These calculated values have been blurred a little, so none is exact.

For a system consisting of substitutional Bi on the As site at the In0.5Al0.5As/In0.5Ga0.5As(001) interface (0.72×10¹⁴ atoms/cm²), the approximate r2SCAN meta-GGA segregation energy from bulk In0.5Al0.5As is about -0.2 eV.
As for migration of the Sn_Ir–V_Ir pair in fcc Ir (Fm-3m), the ΔEm for 3D migration with approximate r2SCAN meta-GGA comes out at 2.69 eV.
The value we adopt for the approximate r2SCAN meta-GGA segregation energy from bulk Si of O in an interfacial interstitial site of the Ge-on-Si(001) heterostructure (0.84×10¹⁴ atoms/cm²) (remark: a nearly equal site gives another shift) is -0.05 eV.
Method: approximate r2SCAN meta-GGA; property: E_rel (lowest found at r = 5.91 Å, q = -2, zero at the nearest pair); structure: Be on In's site next to Be on In's site in zinc-blende InP (F-43m); value: about -0.19 eV.
Density functional theory with approximate r2SCAN meta-GGA puts the segregation energy from bulk Si for the Si0.75Ge0.25/Si(110) interface containing Na interstitials (1.19×10¹⁴ atoms/cm²) (remark: the alloy is an ordered stand-in) at about -0.1 eV.
In the case of arsenic substituted for germanium or silicon at the interface of Si0.5Ge0.5 grown on Si(110) (1.19×10¹⁴ atoms/cm²) (remark: the alloy is an ordered stand-in), the segregation energy from bulk Si from approximate HSE06 hybrid DFT is -0.06 eV.
The entry for PbTiO3/KNbO3 on KNbO3(001) (remark: this method failed a lab check: barrier for electrons) records the approximate dielectric-dependent hybrid+SOC conduction band offset Ec(KNbO3) − Ec(PbTiO3) as about -0.6 eV.
System: P42/mmc PtS (100) contacted by I4/mmm Pt2Si (101) (remark: this method failed a lab check: a barrier's change between two metals on one substrate); functional: approximate r²SCAN+rVV10 with HSE06 band edges; electron Schottky barrier: 1.20 eV.
For a Ti atom occupying a Mg lattice site adjacent to a Li atom occupying a Mg lattice site (Ti_Mg–Li_Mg) in MgO (Fm-3m), the approximate HSE06 hybrid DFT pair binding energy (Li_Mg⁻¹ + Ti_Mg⁰ → (Li_Mg-Ti_Mg)⁻¹, positive if bound) is 0.30 eV.
The approximate HSE06 hybrid DFT metastable E_CBM - E(-3/-2) for Ge on Zr's site next to Y on Zr's site in monoclinic ZrO2 (P21/c) is 1.8 eV.
